Machine-learning estimates, not calculations

α-Al$_{2}$O$_{3}$ [R-3c], Nb-vacancy pair (Nb$_\text{Al}$–Vac$_\text{Al}$) | estimated HSE06 (remark: shallow levels aren't counted) | trap level E$_{t}$ − E$_{v}$ (-2/-3): 6.39 eV
4H-SiC [P63mc], Ga on Si's site next to interstitial Fe | surrogate HSE06 (remark: shallow levels aren't counted) | acceptor ionization energy (0/-1): 2.73 eV